About these data: all values are estimated by a machine-learned model of the named method and are neither calculated nor measured. Some random noise has been added.

System: the bromine-calcium pair (Br_O–Ca_La) in hexagonal La2O3 (P-3m1); functional: estimated HSE; pair binding energy (positive means attraction) for neutral defects: 4.6 eV.
For reference, the estimated HSE E_b (positive if bound) for neutral pair from neutral constituents for the Ag_Sn–N_O pair in α-stannous oxide (P4/nmm) is 0.22 eV.
The entry for H on O's site next to interstitial H in anatase TiO2 (I41/amd) records the estimated HSE pairing energy for neutral pair from neutral constituents (isolated defects minus complex) as 1.51 eV.
If you need the binding energy for neutral defects (positive = bound) for a W–Cr defect pair (W_{i}–Cr_{i}) in bromellite (beryllia), estimated HSE gives 1.2 eV.
The binding energy (positive = bound) for neutral defects that estimated HSE assigns to As on O's site next to Ru on Ce's site in ceria (CeO2) (Fm-3m) is 3.7 eV.
In estimated HSE, the E_bind (energy released on pairing) for neutral defects associated with a pair made of F in an interstitial position and a substitutional Ti dopant in cubic carbon (No. 227) is 4.0 eV.
Our estimated HSE estimate of the binding energy (neutral defects, energy cost of separating the pair) for a niobium–oxygen defect pair (Nb(i)–O(i)) in cubic CaF2 is about 8.0 eV.
Estimated HSE puts the E_bind (neutral defects, positive means attraction) for a defect pair of a missing P atom and the Sc interstitial (V_{P}–Sc_{i}) in ZB indium phosphide at 1.2 eV.
Going by estimated HSE, the association energy (isolated defects minus complex) for neutral pair from neutral constituents for As on Mg's site next to Sn on Mg's site in MgO (Fm-3m) should be 1.5 eV.
Next is the B_Mg-C_Mg associate in MgO, where estimated HSE puts the pair binding energy for neutral defects (positive if bound) at 2.2 eV.
The table lists the estimated HSE binding energy (positive if they attract) (between neutral defects) for the (Na_In–Cu_In) defect complex in CuAu-I ordered GaInAs₂ (an ordered alloy) as 0.5 eV.
Method: estimated HSE; property: E$_{bind}$ for neutral pair from neutral constituents (positive means attraction); structure: the H-Li pair ($\mathrm{H_{i}}$–$\mathrm{Li_{Cu}}$) in Cu$_{2}$O (Pn$\bar{3}$m); value: 1.2 eV.
Going by estimated HSE, the E_bind (neutral defects, positive = bound) for the lithium interstitial next to a ruthenium atom occupying a gallium lattice site in CuAu-type InGaAs2 (ordered alloy structure) should be 0.58 eV.
If estimated HSE is used for Cd on Si's site next to H on N's site in beta-Si3N4 (P63/m), the resulting binding energy (positive if they attract) (between neutral defects) is 3.7 eV.
For a system consisting of W on Ti's site next to interstitial Cr in rutile TiO2 (P42/mnm), the estimated HSE binding energy (positive if they attract) (between neutral defects) is 2.33 eV.
The estimated HSE result for the binding energy E_b (neutral pair from neutral constituents, positive means attraction) of O at an interstitial site complexed with Pd at an interstitial site in wurtzite AlN is 3.66 eV.
For P substituting for O paired with Be substituting for Hf in monoclinic hafnium oxide, we find the estimated HSE binding energy for neutral defects (positive means attraction) to be about 3.9 eV.
The estimated HSE value of the pairing energy for neutral defects (positive = bound) for H on O's site next to S on O's site in bixbyite In2O3 (Ia-3) is 0.3 eV.
